Surrogate-model predictions for real and hypothetical materials

* rhombohedral GaZn2AsS2 (R-3m): ML-r²SCAN electronic permittivity by r2SCAN 6.86
* monoclinic SrSiAs2O8 (C2/m): ML-HSE electronic permittivity 2.91
* monoclinic CeTl3Br6 (P21/c): ML-HSE electronic permittivity 3.65
* cubic double perovskite InSr2SbO6: ML-HSE electronic permittivity 3.66
* tetragonal Bi6Cu4Zn3Ti2CaO24 (I4mm): ML-HSE electronic permittivity 6.83
* monoclinic ZrThN2Te (P21/m): ML-r2SCANh electronic permittivity 7.88
* Na3YCl6 (P-1): ML-HSE electronic permittivity 2.55
* tetragonal Ti2Ba3O7 (I4/mmm): ML-r²SCAN electronic permittivity by r2SCAN 5.17
* monoclinic AuLa2Rb3S4 (P2/m): ML-HSE electronic permittivity 4.72
* SrKCoH6 (P-3m1): ML-r2SCAN+U and HSE06 electronic permittivity 3.19
* trigonal Er2O2Se (erbium oxyselenide) (P-3m1): ML-HSE electronic permittivity 4.94
* Rb2CrO4 (Pnma): ML-r²SCAN electronic permittivity 2.73
* triclinic Fe3MnF10 (P1): ML-HSE electronic permittivity 2.60
* rhombohedral Bi2Sr16Se16S3 (R3c): ML-r2SCAN and r2SCAN+rVV10 electronic permittivity 5.55
* triclinic Ni2CuAl6P3S6 (P-1): ML-r2SCAN and r2SCAN+rVV10 electronic permittivity 8.7
* tetragonal Y5LiS8 (I-4): ML-HSE electronic permittivity 6.60
* Na4Hf7Si3Hg2O24 (R-3m): ML-r²SCAN electronic permittivity 3.84
* monoclinic VTi4PO10 (P21/c): ML-HSE electronic permittivity 5.57
* Bi2Zn13PdO8F24 (P2/m): ML-r²SCAN electronic permittivity by r2SCAN 3.66
* orthorhombic Mg3O2S (Pmm2): ML-HSE06, on the structure from r2SCAN electronic permittivity 3.42
* Ba4Ta2Mn2Cr2CuO16 (P63/mmc): ML-PBEsol+U, on the structure from r2SCAN electronic permittivity 6.94
* rhombohedral MnTiO3 (manganese titanate) (R-3): ML-r2SCAN and HSE06 electronic permittivity 5.04
* orthorhombic Zn2TlLiO4 (Pmn21): ML-HSE electronic permittivity 4.24
* trigonal Ta2Cr4O9 (P-3c1): ML-r2SCAN+U and HSE06 electronic permittivity 5.82